# Output of a DFT surrogate (not first-principles results)

Ge0.35Te0.33Se0.32 glass by ML-r²SCAN with HSE06's shift (remark: a learned potential made the glass; this method failed a lab check) → estimated optical band gap (Tauc) 0.79 eV
Y0.56Al0.32Ta0.12O1.62 glass by ML-r²SCAN with HSE06's shift (remark: a learned potential made the glass; this method failed a lab check) → estimated optical band gap (Tauc) 5.29 eV
boron silicon tantalum oxynitride glass (B0.64Si0.21Ta0.15O0.99N0.51) by ML-r²SCAN with HSE06's shift (remark: a learned potential made the glass; this method failed a lab check) → estimated optical band gap (Tauc) 4.06 eV
Te0.42Se0.33Hf0.25 glass by ML-r²SCAN with HSE06's shift (remark: a learned potential made the glass; this method failed a lab check) → estimated optical band gap (Tauc) 1.29 eV
Hf0.57La0.32Ti0.11O1.84 glass by ML-r²SCAN with HSE06's shift (remark: a learned potential made the glass; this method failed a lab check) → estimated optical band gap (Tauc) 4.61 eV
amorphous Ge36Sb7Te57 by ML-r²SCAN with HSE06's shift (remark: a learned potential made the glass; this method failed a lab check) → estimated optical band gap (Tauc) 0.42 eV
amorphous B84Al16 oxide by ML-r²SCAN with HSE06's shift (remark: a learned potential made the glass; this method failed a lab check) → estimated optical band gap (Tauc) 7.61 eV
Si0.76Zr0.16Sr0.08Ox glass by ML-r²SCAN with HSE06's shift (remark: a learned potential made the glass; this method failed a lab check) → estimated optical band gap (Tauc) 6.01 eV
silicon magnesium boron oxynitride glass (Si0.76Mg0.12B0.12O0.968N0.568) by ML-r²SCAN with HSE06's shift (remark: a learned potential made the glass; this method failed a lab check) → estimated optical band gap (Tauc) 5.37 eV
silicon boron oxynitride glass (Si0.75B0.25O1.483N0.262) by ML-r²SCAN with HSE06's shift (remark: a learned potential made the glass; this method failed a lab check) → estimated optical band gap (Tauc) 6.05 eV
amorphous Al64Ti20Co16 oxide by ML-r²SCAN with HSE06's shift (remark: a learned potential made the glass; this method failed a lab check) → estimated optical band gap (Tauc) 4.25 eV
amorphous Si64Ti36 oxide by ML-r²SCAN with HSE06's shift (remark: a learned potential made the glass; this method failed a lab check) → estimated optical band gap (Tauc) 4.73 eV
silicon zirconium oxynitride glass (Si0.93Zr0.07O1.31N0.46) by ML-r²SCAN with HSE06's shift (remark: a learned potential made the glass; this method failed a lab check) → estimated optical band gap (Tauc) 4.50 eV
Ge0.28Se0.27Te0.26As0.19 glass by ML-r²SCAN with HSE06's shift (remark: a learned potential made the glass; this method failed a lab check) → estimated optical band gap (Tauc) 0.85 eV
niobium silicon yttrium oxynitride glass (Nb0.76Si0.16Y0.08O1.85N0.327) by ML-r²SCAN with HSE06's shift (remark: a learned potential made the glass; this method failed a lab check) → estimated optical band gap (Tauc) 3.66 eV
Hf0.53Ba0.24Na0.23O1.42 glass by ML-r²SCAN with HSE06's shift (remark: a learned potential made the glass; this method failed a lab check) → estimated optical band gap (Tauc) 5.23 eV
P0.77Si0.14Ge0.09 glass by ML-r²SCAN with HSE06's shift (remark: a learned potential made the glass; this method failed a lab check) → estimated optical band gap (Tauc) 1.61 eV
amorphous W36Al33Cu22Si9 oxide by ML-r²SCAN with HSE06's shift (remark: a learned potential made the glass; this method failed a lab check) → estimated optical band gap (Tauc) 4.17 eV
Si0.44Ti0.36Al0.2O1.9 glass by ML-r²SCAN with HSE06's shift (remark: a learned potential made the glass; this method failed a lab check) → estimated optical band gap (Tauc) 4.49 eV
hafnium aluminum silicon oxynitride glass (Hf0.41Al0.39Si0.2O1.29N0.343) by ML-r²SCAN with HSE06's shift (remark: a learned potential made the glass; this method failed a lab check) → estimated optical band gap (Tauc) 4.46 eV
Zr0.41Ti0.31Al0.28O1.86 glass by ML-r²SCAN with HSE06's shift (remark: a learned potential made the glass; this method failed a lab check) → estimated optical band gap (Tauc) 4.35 eV
Se0.84W0.12Te0.04 glass by ML-r²SCAN with HSE06's shift (remark: a learned potential made the glass; this method failed a lab check) → estimated optical band gap (Tauc) 1.34 eV
As0.52Sn0.27Ga0.21 glass by ML-r²SCAN with HSE06's shift (remark: a learned potential made the glass; this method failed a lab check) → estimated optical band gap (Tauc) 0.64 eV
S0.78Te0.18Ge0.04 glass by ML-r²SCAN with HSE06's shift (remark: a learned potential made the glass; this method failed a lab check) → estimated optical band gap (Tauc) 1.50 eV